Estimates, from a fitted model

Columns: ML-estimated formation enthalpy [eV per atom]; ML-estimated thermal conductivity [W/(m K)]
PrAl2PO7: -3.38 2.4
BP3: -0.26 21
Cr2GeO5: -2.23 6.8
Cs4BaCO4: -1.81 0.71
Na2Mg3Be2NF9: -3.24 3.0
Ni3N2: 0.03 29
HfFe3: -0.21 17
BeRhF5: -2.46 3.4
KCl0.2Br0.8: -2.08 2.8
K2ReClO8: -1.16 1.3
TlCu3Se2: -0.22 0.54
lanthanum sulfide iodide: -2.22 1.0
MgSi2Mn: -0.23 7.0
Co3K2O21Ti2W4: -2.26 2.0
Rb2CsGdBr6: -2.12 0.62
ZnSiP4H2S14: -0.42 1.5